Machine-learning estimates for materials that may not exist (not simulated directly).

Calculations on NiAl(110)/ZnGa$_2$O$_4$(001) (spinel type) with ML-r2SCAN+rVV10 (remark: this method failed a lab check) yield a work of separation of 1.3 J/m2.
With ML-r2SCAN+rVV10, we obtain for Na(110) on ZrSiO4(100) (zircon structure) (remark: this method failed a lab check) a work of separation of 0.7 J/m2.
Calculations on Cu(001) on SrO(110) (rock salt structure) with ML-r2SCAN+rVV10 (remark: this method failed a lab check) yield a work of separation of 1.4 J/m2.
With ML-r2SCAN+rVV10, we obtain for RuAl(110)/Si$_2$N$_2$O(010) (sinoite type) (remark: this method failed a lab check) a work of separation of 2.4 J/m2.
Calculations on Pt(001)/Ti-terminated Ti$_2$AlC(0001) (211 MAX type) with ML-r2SCAN+rVV10 (remark: this method failed a lab check) yield a work of separation of 6.5 J/m2.
With ML-r2SCAN+rVV10, we obtain for Cr(110)/MoB(112) (α-MoB type) (remark: this method failed a lab check) a work of separation of 4.5 J/m2.
With ML-r2SCAN+rVV10, we obtain for Os(0001)/LiYF$_4$(101) (scheelite type) (remark: this method failed a lab check) a work of separation of 0.5 J/m2.
With ML-r2SCAN+rVV10, we obtain for Ir(111) on SrMoO4(112) (scheelite structure) (remark: this method failed a lab check) a work of separation of 0.8 J/m2.
With ML-r2SCAN+rVV10, we obtain for Au(111)/B-terminated VB$_2$(0001) (aluminium diboride type) (remark: this method failed a lab check) a work of separation of 2.3 J/m2.
With ML-r2SCAN+rVV10, we obtain for Rh(111) on Zr-ended Zr2SnC(0001) (211 MAX structure) (remark: this method failed a lab check) a work of separation of 5.6 J/m2.
Calculations on Mo(110) on SnO2(101) (rutile structure) with ML-r2SCAN+rVV10 (remark: this method failed a lab check) yield a work of separation of 3.6 J/m2.
Calculations on Pd(001)/MoSi$_2$(001) (molybdenum disilicide type) with ML-r2SCAN+rVV10 (remark: this method failed a lab check) yield a work of separation of 4.7 J/m2.